Predictions of a model fitted to DFT (not simulated directly):

Formula	Functional	Remark	Unrelaxed work of separation [J/m²]
Bi3Fe on amorphous HfO2 with 7 O/nm² between them	ML-r²SCAN	a learned potential made the glass	2.23
crystalline Zr3ReN4/a-ZrO2 gate stack	ML-r²SCAN	a learned potential made the glass	2.67
Fe3Sc/a-HfO2 gate stack	ML-r²SCAN	a learned potential made the glass	3.42
Y3Ti on amorphous SiO2	ML-r²SCAN	a learned potential made the glass	3.59